According to ML-r2SCAN+rVV10 with HSE06 band edges, hexagonal Ru (0001) on top of orthorhombic BeSiN<sub>2</sub> (010), fit 2 (remark: this method failed a lab check) has a p-type Schottky barrier height of 3.02 eV.

According to ML-r2SCAN+rVV10 with HSE06 band edges, P-3m1 TiTe2(0001) on I4/mcm KN3(001) (remark: this method failed a lab check) has a p-type Schottky barrier height of 1.80 eV.

According to ML-r2SCAN+rVV10 with HSE06 band edges, Pm-3m SrHg(110) on Pm-3m SrZrO3(100), fit 4 (remark: this method failed a lab check) has a p-type Schottky barrier height of 4.31 eV.

At the ML-r2SCAN+rVV10 with HSE06 band edges level, Fm-3m Ni(111) on P-3m1 SrMg2As2(0001), fit 2 (remark: this method failed a lab check) shows a p-type Schottky barrier height of 1.29 eV.

According to ML-r2SCAN+rVV10 with HSE06 band edges, hexagonal TaS<sub>2</sub> (0001) on top of tetragonal MgF<sub>2</sub> (100) (remark: this method failed a lab check) has a p-type Schottky barrier height of 5.42 eV.

At the ML-r2SCAN+rVV10 with HSE06 band edges level, Im-3m Na(100) on I-42m Cu2CdSnS4(103) (remark: this method failed a lab check) shows a p-type Schottky barrier height of 0.93 eV.

At the ML-r2SCAN+rVV10 with HSE06 band edges level, Fe2P-type Pd<sub>2</sub>Si (10-10) on top of cubic MgAl<sub>2</sub>O<sub>4</sub> (110) (remark: this method failed a lab check) shows a p-type Schottky barrier height of 4.02 eV.

At the ML-r2SCAN+rVV10 with HSE06 band edges level, orthorhombic VB (010) on top of cubic NaBr (100) (remark: this method failed a lab check) shows a p-type Schottky barrier height of 4.78 eV.

According to ML-r2SCAN+rVV10 with HSE06 band edges, orthorhombic NbB (010) on top of hexagonal WSe<sub>2</sub> (0001) (remark: this method failed a lab check) has a p-type Schottky barrier height of 0.91 eV.

At the ML-r2SCAN+rVV10 with HSE06 band edges level, hexagonal WC (11-20) on top of hexagonal LaSeF (0001) (remark: this method failed a lab check) shows a p-type Schottky barrier height of 2.08 eV.

According to ML-r2SCAN+rVV10 with HSE06 band edges, I4/mmm ZrAl3(001) on R-3m RbLuO2(10-11) (remark: this method failed a lab check) has a p-type Schottky barrier height of 4.07 eV.

At the ML-r2SCAN+rVV10 with HSE06 band edges level, cubic Pd<sub>13</sub>Te<sub>3</sub> (100) on top of hexagonal AlN (10-10), fit 3 (remark: this method failed a lab check) shows a p-type Schottky barrier height of 2.29 eV.

At the ML-r2SCAN+rVV10 with HSE06 band edges level, monoclinic TaTe<sub>2</sub> (20-1) on top of orthorhombic PtO<sub>2</sub> (100) (remark: this method failed a lab check) shows a p-type Schottky barrier height of 1.16 eV.

According to ML-r2SCAN+rVV10 with HSE06 band edges, hexagonal TiB<sub>2</sub> (10-12) on top of tetragonal TeO<sub>2</sub> (101) (remark: this method failed a lab check) has a p-type Schottky barrier height of 2.51 eV.

At the ML-r2SCAN+rVV10 with HSE06 band edges level, P-6m2 NbN(10-12) on Pnma CsPbBr3(010) (remark: this method failed a lab check) shows a p-type Schottky barrier height of 1.11 eV.

At the ML-r2SCAN+rVV10 with HSE06 band edges level, bct In (101) on top of tetragonal PtS (112) (remark: this method failed a lab check) shows a p-type Schottky barrier height of 0.82 eV.

According to ML-r2SCAN+rVV10 with HSE06 band edges, monoclinic NbAs<sub>2</sub> (20-1) on top of trirutile MgSb<sub>2</sub>O<sub>6</sub> (001) (remark: this method failed a lab check) has a p-type Schottky barrier height of 2.71 eV.

At the ML-r2SCAN+rVV10 with HSE06 band edges level, Im-3m Mo(111) on F-43m BAs(111)B, fit 2 (remark: this method failed a lab check) shows a p-type Schottky barrier height of 0.52 eV.

At the ML-r2SCAN+rVV10 with HSE06 band edges level, cubic SrMg (110) on top of tetragonal BiOF (001) (remark: this method failed a lab check) shows a p-type Schottky barrier height of 3.79 eV.

According to ML-r2SCAN+rVV10 with HSE06 band edges, α-W (100) on top of cubic InSb (110) (remark: this method failed a lab check) has a p-type Schottky barrier height of 0.32 eV.

According to ML-r2SCAN+rVV10 with HSE06 band edges, hexagonal CrSb (10-10) on top of tetragonal CdSiAs<sub>2</sub> (101) (remark: this method failed a lab check) has a p-type Schottky barrier height of 0.62 eV.

According to ML-r2SCAN+rVV10 with HSE06 band edges, cubic TiW (110) [bcc (110)] on top of NaErTe<sub>2</sub> (10-14) [R-3m] (remark: this method failed a lab check; 4f levels left out) has a p-type Schottky barrier height of 1.37 eV.

According to ML-r2SCAN+rVV10 with HSE06 band edges, cubic TmMg (110) on top of orthorhombic AlInN<sub>2</sub> (100) [wurtzite (11-20)], fit 2 (remark: this method failed a lab check; 4f levels left out) has a p-type Schottky barrier height of 2.06 eV.

At the ML-r2SCAN+rVV10 with HSE06 band edges level, P6/mmm YSi2(10-10) on R-3 CaSnO3(0001) (remark: this method failed a lab check) shows a p-type Schottky barrier height of 4.02 eV.